Surrogate-model predictions for possibly hypothetical materials:

ML-r²SCAN run on Gd3IO7 in C2221, (011) surface finished: valence band maximum below the vacuum level = 5.55 eV
ML-r²SCAN run on GaInO3 in C2/m, (001) slab finished: valence band maximum below the vacuum level = 7.12 eV
ML-r²SCAN run on In2Sr2GeO7 in P21, (101) slab finished: valence band maximum below the vacuum level = 5.59 eV
ML-r2SCAN+rVV10 run on Sn2Cu4In2MgS9 in P2, (11-1) slab finished: valence band maximum below the vacuum level = 5.23 eV
ML-r²SCAN run on Ni2B6Te5O26 in Pban, (100) slab finished: valence band maximum below the vacuum level = 7.45 eV
ML-r2SCAN+rVV10 run on C6H8P4Ge in P21/c, (10-2) slab finished: valence band maximum below the vacuum level = 4.92 eV
ML-r2SCAN+U+rVV10 run on CuSnCl3 in C2/m, (31-1) surface finished: valence band maximum below the vacuum level = 5.61 eV
ML-r2SCAN+rVV10 run on Hf2MnCaSe6 in Fdd2, (120) slab finished: valence band maximum below the vacuum level = 5.38 eV
ML-r²SCAN run on Mn2SrAs2 in I4/mmm, (001) slab finished: valence band maximum below the vacuum level = 1.73 eV
ML-r²SCAN run on HgMgCl4 in P21/c, (110) slab finished: valence band maximum below the vacuum level = 7.96 eV
ML-r2SCAN+U run on CoNb2O6 in P42/mnm, (110) surface finished: valence band maximum below the vacuum level = 6.72 eV
ML-r²SCAN run on BiAsTeSeS in R3m, (10-14) slab finished: valence band maximum below the vacuum level = 5.11 eV
ML-r²SCAN run on Ag2CaS2 in P-3m1, (0001) slab finished: valence band maximum below the vacuum level = 5.02 eV
ML-r²SCAN run on Ga2AlMn6O15 in Cc, (13-3) slab finished: valence band maximum below the vacuum level = 5.92 eV
ML-r2SCAN+rVV10 run on Rb2BiAgCl6 in Fm-3m, (111) surface finished: valence band maximum below the vacuum level = 5.62 eV
ML-r2SCAN+U+rVV10 run on CsNi2GeO7V in R-3, (0001) slab finished: valence band maximum below the vacuum level = 4.04 eV